# Approximate values from a learned model for known or invented materials

At the ML-r²SCAN level, InRaRh in C2/m, #12 shows an absorptance averaged over the solar spectrum in the opaque limit of 47 %.

According to ML-r²SCAN, Cu₅Zn in P1, #1 has an absorptance averaged over the solar spectrum in the opaque limit of 17 %.

According to ML-r²SCAN, Cr₄Mg₃Sr₃Y₂ in Pmc2₁, #26 has an absorptance averaged over the solar spectrum in the opaque limit of 42 %.

At the ML-r²SCAN level, PrZn12 in I4/mmm shows an absorptance averaged over the solar spectrum in the opaque limit of 32 %.

At the ML-r²SCAN level, B₆BaIr₁₂ in R3̄m, #166 shows an absorptance averaged over the solar spectrum in the opaque limit of 42 %.

At the ML-r²SCAN level, La2Au4Zn3Co in P-4m2 shows an absorptance averaged over the solar spectrum in the opaque limit of 34 %.

According to ML-r²SCAN, Ca3In4Co10Ni5Sb2 in R-3m has an absorptance averaged over the solar spectrum in the opaque limit of 41 %.

According to ML-r²SCAN, Co₃CrV₂ in Cmmm, #65 has an absorptance averaged over the solar spectrum in the opaque limit of 40 %.

At the ML-r2SCAN+rVV10 level, KCuPaS4 in P21/m shows an absorptance averaged over the solar spectrum in the opaque limit of 64 %.

According to ML-r²SCAN, Ga₉YZn₂ in I4/m, #87 has an absorptance averaged over the solar spectrum in the opaque limit of 20 %.

According to ML-r²SCAN, In₃Rh₄Y in P4/mmm, #123 has an absorptance averaged over the solar spectrum in the opaque limit of 47 %.

According to ML-r²SCAN, CuNi₃Pt₇Zn in I4mm, #107 has an absorptance averaged over the solar spectrum in the opaque limit of 28 %.